1. NF3 [P63mc]: ML-DFT-r2SCAN C12 5 GPa
2. Pd5HgP [P4/mmm]: ML-DFT-r2SCAN C12 159 GPa
3. SnMo2 [Immm]: ML-DFT-r2SCAN C12 125 GPa
4. Bi2Sr [I41/amd]: ML-r2SCAN+rVV10 C12 33 GPa
5. NiZn2 [Fd-3m]: ML-DFT-r2SCAN C12 111 GPa
6. RhCu32Ta7Hf40 [P4/m]: ML-DFT-r2SCAN C12 106 GPa
7. BaRhPdNb2 [P4/nmm]: ML-DFT-r2SCAN C12 73 GPa
8. TiPd2 [I4/mmm]: ML-DFT-r2SCAN C12 183 GPa
9. GeIn2S4 [P-3m1]: ML-r2SCAN+rVV10 C12 33 GPa
10. LiTi8 [Fmmm]: ML-DFT-r2SCAN C12 59 GPa
11. Zr2Se [P63/mmc]: ML-DFT-r2SCAN C12 83 GPa
12. Zn4Dy8Ba5O21 [Ama2]: ML-DFT-r2SCAN C12 82 GPa
13. CrSr2GeSbO8 [Pna21]: ML-DFT-r2SCAN C12 74 GPa
14. Mg2Pt2GeV [P4mm]: ML-DFT-r2SCAN C12 81 GPa
15. AlZn7Au2 [P-4m2]: ML-DFT-r2SCAN C12 81 GPa
16. ScTeAu [P-62m]: ML-DFT-r2SCAN C12 66 GPa
17. TbAsO4 [I41/a]: ML-DFT-r2SCAN C12 129 GPa
18. CaTi2O11Se2 [P-1]: ML-r2SCAN+rVV10 C12 42 GPa
19. Rh3Sr2Ra6O [R-3m]: ML-r2SCAN+rVV10 C12 18 GPa
20. Ca2Ag6Ba [P4/mmm]: ML-DFT-r2SCAN C12 30 GPa
21. CH3O3PGe [P21/c]: ML-r2SCAN+rVV10 C12 8 GPa
22. Au3YAs2 [C2/m]: ML-DFT-r2SCAN C12 77 GPa
23. Dy2OSeF2 [I41/a]: ML-r2SCAN+rVV10 C12 76 GPa
24. Ag3Ge2Te4S2 [Pbcm]: ML-r2SCAN+rVV10 C12 29 GPa